Crystal; Space group; System; Method; Remark; Result
PdPb2 on diamond(111); -; -; ML-r2SCAN meta-GGA; -; interface energy 4.02 J/m²
C7H10CuN2O6; I222; (010) surface; ML-r2SCAN meta-GGA; -; ionization potential 5.94 eV
ordered MgIn2Se0.5S3.5; Cm; -; ML-HSE06 hybrid DFT; -; predicted band gap 1.82 eV
Au in Cu at 550 K; -; -; ML-r2SCAN meta-GGA; -; free energy of segregation to grain boundaries -0.33 eV
Pt3Sn(111) on Sr-ended SrZrO3(010) (orthorhombic perovskite structure); -; -; ML-r2SCAN+rVV10 with HSE06 band edges; -; electron barrier 2.41 eV
As6Pb3S14Tl2; Fdd2; -; ML-r2SCAN+rVV10; -; hole mass 3.09 m_e
O3Zn2; Fdd2; -; ML-HSE06 hybrid DFT; -; predicted band gap 2.85 eV
hexagonal CuI(10-10) on top of hcp Er(10-10); -; -; ML-r2SCAN+rVV10; this method failed a lab check; work of separation 1.89 J/m²
hexagonal Mg(0001)/monoclinic AlNbO4(001) stack; -; -; ML-r2SCAN+rVV10 with HSE06 band edges; this method failed a lab check; electron barrier 0.29 eV
Ag2In2S6Sn; Cc; -; ML-r2SCAN meta-GGA; -; shear modulus 14.1 GPa
Ag3Cu2N5Sr15; R-3c; -; ML-r2SCAN+rVV10; -; plasma frequency 1.57 eV
N3TaTi; R-3; (0001) surface; ML-r2SCAN meta-GGA; -; surface energy 1.07 J/m2
Cu4Mg2Sr; I4/mcm; -; ML-r2SCAN meta-GGA; -; predicted band gap 0.00 eV
Ca4Zn2In3Ni3Ir4; Cm; -; ML-r2SCAN meta-GGA; -; bulk modulus 92 GPa
Ti2GaIn; P4/mmm; -; ML-r2SCAN meta-GGA; -; formation energy -0.37 eV/atom
Ge3LaNi6Sr2; Cmce; -; ML-r2SCAN meta-GGA; -; shear modulus 35.8 GPa